Rough figures, taken from calculations and perturbed at random

approximate r2SCAN predicts that Zr_i migration in α-quartz GeO2 (doubly positive) (remark: At the highest saddle the closed shell isn't the lowest electronic state) has a ΔEm ([0 0 1] direction) of 2.65 eV.
approximate HSE06 predicts that diffusion of the La_Ga-V_Ga complex in zinc-blende GaP (triply negative) (remark: The r2SCAN search in 216 sites also met a path whose top is at only about 2.2 eV) has an energy barrier for three-dimensional migration of 3.27 eV.
approximate HSE06 gives Si_i migration in hexagonal BN (doubly positive) an Em in the (0 0 1) plane of 0.78 eV.
approximate r2SCAN predicts that La_i migration in zinc-blende BAs (triply positive) (remark: r2SCAN's barrier changed by -0.31 eV from the smaller supercell to the larger, so it may not be converged in the cell's size; The final single points moved r2SCAN's barrier by +0.19 eV, so it depends on the k-points, or on which electronic state a run finds) has an energy barrier for three-dimensional migration of 2.07 eV.